Surrogate-model predictions

ML-estimated r2SCAN+rVV10 gives the Cu2GeTe3(010)/YB12(110) interface a separation work of 1.6 J/m2. ML-estimated r2SCAN+rVV10 predicts that the MnPt(101)/CuAl2(211) interface has a separation work of 3.3 J/m2. ML-estimated r2SCAN+rVV10 predicts that Os(0001) on Zr-ended SrZrO3(010) (orthorhombic perovskite structure) (remark: this method failed a lab check: a work of adhesion's change between two substrates) has an ideal work of separation (W_sep) of 1.7 J/m2. ML-estimated r2SCAN+rVV10 predicts that the YAg(110)/Ta2N(10-10) interface has a separation work of 2.9 J/m2. ML-estimated r2SCAN+rVV10 gives the HfB12(100)/cubic LaAlO3(100) interface (remark: this method failed a lab check: work of separation) a separation work of 2.4 J/m2. ML-estimated r2SCAN+rVV10 gives C2/c Y2GeO5(20-1) on F-43m CdTe(110) a separation work of 0.6 J/m2. ML-estimated r2SCAN+rVV10 predicts that P4/mmm CoPt(001) on P6/mmm ThNi2(10-11) has a separation work of 4.1 J/m2. ML-estimated r2SCAN+rVV10 gives the Mn2Au(103)/RbLuSe2(0001) interface (remark: this method failed a lab check: work of separation) a separation work of 0.3 J/m2. ML-estimated r2SCAN+rVV10 predicts that the MoN(10-10)/TmTl(100) interface has a separation work of 3.5 J/m2. ML-estimated r2SCAN+rVV10 gives Pa-3 CuS2(110) on Cmcm NbB(010) a separation work of 4.1 J/m2. ML-estimated r2SCAN+rVV10 predicts that the NiTe2(0001)/LaPb3(110) interface has a separation work of 1.1 J/m2. ML-estimated r2SCAN+rVV10 gives the tetragonal MoO2(101)/AlPO4(10-10) interface (remark: this method failed a lab check: work of separation) a separation work of 1.4 J/m2. ML-estimated r2SCAN+rVV10 gives the NbAs2(20-1)/CaZn2P2(0001) interface (remark: this method failed a lab check: work of separation) a separation work of 1 J/m2. ML-estimated r2SCAN+rVV10 gives the Xe(111)/GeSb2Te4(0001) interface a separation work of 0.2 J/m2. ML-estimated r2SCAN+rVV10 gives I4/m Ti5Te4(110) on P-3m1 SrMg2N2(0001) (remark: this method failed a lab check: work of separation) a separation work of 0.8 J/m2. ML-estimated r2SCAN+rVV10 gives P-62m Pt2Ge(10-10) on P4/mmm FePt(001) a separation work of 4.4 J/m2. ML-estimated r2SCAN+rVV10 gives Mo(110) on top of GaPO4(01−12) (remark: this method failed a lab check: a work of adhesion's change between two substrates) an ideal work of separation (W_sep) of 1.8 J/m2. ML-estimated r2SCAN+rVV10 predicts that the BeTe(111)A/WSe2(0001) interface has a separation work of 0.2 J/m2. ML-estimated r2SCAN+rVV10 predicts that the Cr(110)/Y2C(10-14) interface has a separation work of 2.4 J/m2. ML-estimated r2SCAN+rVV10 gives Pm-3m VRh3(110) on Pbam Ca2SnO4(101) (remark: this method failed a lab check: work of separation) a separation work of 2.5 J/m2. ML-estimated r2SCAN+rVV10 gives the Ti(0001)/CoGa3(001) interface a separation work of 3.9 J/m2. ML-estimated r2SCAN+rVV10 predicts that the Ni2In3(10-10)/RuAs2(010) interface (remark: this method failed a lab check: work of separation) has a separation work of 2.2 J/m2. ML-estimated r2SCAN+rVV10 gives Fm-3m Au(110) on P63/m LaBr3(10-10) (remark: this method failed a lab check: work of separation) a separation work of 0.4 J/m2. ML-estimated r2SCAN+rVV10 predicts that the MoSi2(001)/NbAs(001) interface has a separation work of 4.3 J/m2.